Machine-learning estimates for real and hypothetical materials (not first-principles results):

We ran an ML model of a dielectric-dependent hybrid with spin–orbit coupling on the KNbO3/SrHfO3 interface on a (001) SrZr0.25Sn0.75O3 substrate (remark: this method failed a lab check) and found that its ΔEc (SrHfO3 relative to KNbO3) is 3.03 eV.
When the PbHfO3/KTaO3 interface on a (001) Sr0.5Pb0.5HfO3 substrate is calculated with an ML model of a dielectric-dependent hybrid with spin–orbit coupling (remark: this method failed a lab check), the ΔEc (KTaO3 relative to PbHfO3) is -0.59 eV.
When the LaGaO3/La0.5Bi0.5Al0.25Sc0.75O3 interface on a (001) CaHf0.5Sn0.5O3 substrate is calculated with an ML model of a dielectric-dependent hybrid with spin–orbit coupling (remark: this method failed a lab check), the ΔEc (La0.5Bi0.5Al0.25Sc0.75O3 relative to LaGaO3) is -0.97 eV.
We ran an ML model of a dielectric-dependent hybrid with spin–orbit coupling on the β-(AlxGa1−x)2O3 (x = 0.375)/β-Al0.25In0.25Ga1.5O3 interface on a (010) β-AlGaO3 substrate (remark: this method failed a lab check) and found that its ΔEc (β-Al0.25In0.25Ga1.5O3 relative to β-Al0.75Ga1.25O3) is -0.89 eV.
When the PbHfxGe1−xO3 (x = 0.25)/PbHfO3 interface on a (001) LaScO3 substrate is calculated with an ML model of a dielectric-dependent hybrid with spin–orbit coupling (remark: this method failed a lab check), the ΔEc (PbHfO3 relative to PbHf0.25Ge0.75O3) is 0.66 eV.
When β-Al1.5Ga0.5O3/β-AlIn0.25Ga0.75O3 on β-Al0.75Ga1.25O3(−201) is calculated with an ML model of a dielectric-dependent hybrid with spin–orbit coupling (remark: this method failed a lab check), the ΔEc (β-AlIn0.25Ga0.75O3 relative to β-Al1.5Ga0.5O3) is -0.64 eV.
We ran an ML model of a dielectric-dependent hybrid with spin–orbit coupling on PbZr0.75Ti0.25O3/KNbO3 on SrZrO3(001) (remark: this method failed a lab check) and found that its ΔEc (KNbO3 relative to PbZr0.75Ti0.25O3) is -1.10 eV.
When the PbSnO3/CaSnO3 interface on a (001) KTa0.5Nb0.5O3 substrate is calculated with an ML model of a dielectric-dependent hybrid with spin–orbit coupling (remark: this method failed a lab check), the ΔEc (CaSnO3 relative to PbSnO3) is 0.44 eV.
When the BaxPb1−xTiO3 (x = 0.5)/KNbO3 interface on a (001) SrSnO3 substrate is calculated with an ML model of a dielectric-dependent hybrid with spin–orbit coupling (remark: this method failed a lab check), the ΔEc (KNbO3 relative to Ba0.5Pb0.5TiO3) is -0.34 eV.
We ran an ML model of a dielectric-dependent hybrid with spin–orbit coupling on the La0.5Bi0.5Sc0.5Y0.5O3/BaxSr1−xHfO3 (x = 0.5) interface on a (001) KNbO3 substrate (remark: this method failed a lab check) and found that its ΔEc (Ba0.5Sr0.5HfO3 relative to La0.5Bi0.5Sc0.5Y0.5O3) is 0.68 eV.
When the NaNbO3/LaScO3 interface on a (001) SrHfO3 substrate is calculated with an ML model of a dielectric-dependent hybrid with spin–orbit coupling (remark: this method failed a lab check), the ΔEc (LaScO3 relative to NaNbO3) is 2.90 eV.
We ran an ML model of a dielectric-dependent hybrid with spin–orbit coupling on the PbSnO3/BaZrxSn1−xO3 (x = 0.25) interface on a (001) SrSnO3 substrate (remark: this method failed a lab check) and found that its ΔEc (BaZr0.25Sn0.75O3 relative to PbSnO3) is 0.90 eV.
When the La0.5Bi0.5Al0.75Sc0.25O3/SrZrxSn1−xO3 (x = 0.5) interface on a (001) PrScO3 substrate is calculated with an ML model of a dielectric-dependent hybrid with spin–orbit coupling (remark: this method failed a lab check), the ΔEc (SrZr0.5Sn0.5O3 relative to La0.5Bi0.5Al0.75Sc0.25O3) is 1.79 eV.
We ran an ML model of a dielectric-dependent hybrid with spin–orbit coupling on the LaxY1−xScO3 (x = 0.5)/KTaO3 interface on a (001) PrScO3 substrate (remark: this method failed a lab check) and found that its ΔEc (KTaO3 relative to La0.5Y0.5ScO3) is -2.52 eV.
We ran an ML model of a dielectric-dependent hybrid with spin–orbit coupling on the LaAlxLu1−xO3 (x = 0.25)/LaGaxSc1−xO3 (x = 0.5) interface on a (001) Sr0.5Pb0.5SnO3 substrate (remark: this method failed a lab check) and found that its ΔEc (LaGa0.5Sc0.5O3 relative to LaAl0.25Lu0.75O3) is -0.40 eV.
When the β-(AlxGa1−x)2O3 (x = 0.375)/β-AlGaO3 interface on a (010) β-Al1.5Ga0.5O3 substrate is calculated with an ML model of a dielectric-dependent hybrid with spin–orbit coupling (remark: this method failed a lab check), the ΔEc (β-AlGaO3 relative to β-Al0.75Ga1.25O3) is 0.33 eV.
We ran an ML model of a dielectric-dependent hybrid with spin–orbit coupling on the SrZrxGe1−xO3 (x = 0.25)/BiScO3 interface on a (001) YGaO3 substrate (remark: this method failed a lab check) and found that its ΔEc (BiScO3 relative to SrZr0.25Ge0.75O3) is -0.16 eV.
We ran an ML model of a dielectric-dependent hybrid with spin–orbit coupling on the LaxY1−xGaO3 (x = 0.5)/CaHfO3 interface on a (001) BaTiO3 substrate (remark: this method failed a lab check) and found that its ΔEc (CaHfO3 relative to La0.5Y0.5GaO3) is 0.69 eV.
We ran an ML model of a dielectric-dependent hybrid with spin–orbit coupling on the BiScO3/CaxPb1−xHfO3 (x = 0.5) interface on a (001) CaZr0.5Ge0.5O3 substrate (remark: this method failed a lab check) and found that its ΔEc (Ca0.5Pb0.5HfO3 relative to BiScO3) is 0.97 eV.
We ran an ML model of a dielectric-dependent hybrid with spin–orbit coupling on the β-AlxIn1−xGaO3 (x = 0.75)/β-Al0.75In0.5Ga0.75O3 interface on a (−201) β-Al1.5Ga0.5O3 substrate (remark: this method failed a lab check) and found that its ΔEc (β-Al0.75In0.5Ga0.75O3 relative to β-Al0.75In0.25GaO3) is -0.40 eV.
We ran an ML model of a dielectric-dependent hybrid with spin–orbit coupling on LaAl0.75Ga0.25O3/BaTiO3 on SrTiO3(001) (remark: this method failed a lab check) and found that its ΔEc (BaTiO3 relative to LaAl0.75Ga0.25O3) is -2.30 eV.
When the KTaxNb1−xO3 (x = 0.5)/SrSnxTi1−xO3 (x = 0.5) interface on a (001) NdScO3 substrate is calculated with an ML model of a dielectric-dependent hybrid with spin–orbit coupling (remark: this method failed a lab check), the ΔEc (SrSn0.5Ti0.5O3 relative to KTa0.5Nb0.5O3) is 1.57 eV.
When the β-(AlxGa1−x)2O3 (x = 0.75)/β-(InxGa1−x)2O3 (x = 0.125) interface on a (001) β-Ga2O3 substrate is calculated with an ML model of a dielectric-dependent hybrid with spin–orbit coupling (remark: this method failed a lab check), the ΔEc (β-In0.25Ga1.75O3 relative to β-Al1.5Ga0.5O3) is -1.43 eV.
When LaAl0.5Y0.5O3/LaScO3 on BaZrO3(001) is calculated with an ML model of a dielectric-dependent hybrid with spin–orbit coupling (remark: this method failed a lab check), the ΔEc (LaScO3 relative to LaAl0.5Y0.5O3) is -0.44 eV.